These calculated values have been blurred a little, so none is exact.

Note that the approximate HSE06+SOC VBO (In0.625Al0.375Sb − In0.9375Al0.0625Sb) for the In0.625Al0.375Sb/In0.9375Al0.0625Sb heterojunction on In0.625Al0.375Sb(001) is about -0.28 eV.
According to approximate HSE06+SOC, the VBO (InP − InAs) for the InP/InAs heterojunction on InP(110) equals about -0.54 eV.
The approximate HSE06+SOC number for the VBO (In0.6875Ga0.3125As − In0.8125Al0.1875P) of the In0.6875Ga0.3125As/In0.8125Al0.1875P heterojunction on InP(110) is about 0.58 eV.
For reference, the approximate HSE06+SOC VBO (In0.25Ga0.75Sb − AlSb) for the In0.25Ga0.75Sb/AlSb heterojunction on In0.25Ga0.75Sb(001) is about 0.27 eV.
Our approximate dielectric-dependent hybrid+SOC estimate of the VBO (KTaO3 − Ba0.5Sr0.5Hf0.5Sn0.5O3) for the KTaO3/Ba0.5Sr0.5Hf0.5Sn0.5O3 heterojunction on SrHfO3(001) is about 0.51 eV.
Estimated VBO (CaHfO3 − LaGa0.25Sc0.75O3) for the CaHfO3/LaGa0.25Sc0.75O3 heterojunction on CaHfO3(001) (approximate dielectric-dependent hybrid+SOC): about -0.38 eV.
Evaluating the VBO (Al0.4375Ga0.5625N − Al0.6875Ga0.3125N) for the Al0.4375Ga0.5625N/Al0.6875Ga0.3125N heterojunction on GaN(0001) (remark: this method failed a lab check: barrier for holes) with approximate HSE06+SOC gives about 0.1 eV.
[approximate HSE06+SOC] The VBO (In0.1875Ga0.8125P − Ge) for the In0.1875Ga0.8125P/Ge heterojunction on Ge(110) is -0.83 eV.
The value we adopt for the approximate HSE06+SOC VBO (Cd0.125Mg0.875Te − Hg0.625Cd0.375Te) of Cd0.125Mg0.875Te/Hg0.625Cd0.375Te on CdTe(001) is about -0.65 eV.
In approximate dielectric-dependent hybrid+SOC, the VBO (BiInO3 − SrHfO3) associated with the BiInO3/SrHfO3 heterojunction on BiInO3(001) is about 0.98 eV.
The approximate HSE06+SOC prediction for the VBO (Hg0.625Cd0.375S0.125Te0.875 − Hg0.6875Cd0.3125Se0.1875Te0.8125) of the Hg0.625Cd0.375S0.125Te0.875/Hg0.6875Cd0.3125Se0.1875Te0.8125 heterojunction on CdS0.1875Te0.8125(110) is -0.10 eV.
Approximate HSE06+SOC | the In0.25Al0.75As0.6875Sb0.3125/In0.4375Al0.5625As heterojunction on In0.5Al0.5As(001) | VBO (In0.25Al0.75As0.6875Sb0.3125 − In0.4375Al0.5625As) | about 0.0 eV
In the case of the AlN/In0.375Al0.625N heterojunction on GaN(0001) (remark: this method failed a lab check: barrier for holes), the VBO (AlN − In0.375Al0.625N) from approximate HSE06+SOC is -0.58 eV.
Estimated VBO (In0.125Al0.875P − GaP) for In0.125Al0.875P/GaP on Al0.4375Ga0.5625P(001) (approximate HSE06+SOC): -0.38 eV.
[approximate HSE06+SOC] The VBO (Hg0.3125Zn0.25Mg0.4375Se − Al0.8125Ga0.1875As0.25Sb0.75) for Hg0.3125Zn0.25Mg0.4375Se/Al0.8125Ga0.1875As0.25Sb0.75 on InP(110) is about -1.58 eV.
For the VBO (Sr0.5Pb0.5SnO3 − BiSc0.5Y0.5O3) for the Sr0.5Pb0.5SnO3/BiSc0.5Y0.5O3 heterojunction on BiSc0.5Y0.5O3(001), the approximate dielectric-dependent hybrid+SOC value is about -0.60 eV.
Note that the approximate HSE06+SOC VBO (GaAs − Al0.8125Ga0.1875As) for the GaAs/Al0.8125Ga0.1875As heterojunction on GaAs(001) is 0.42 eV.
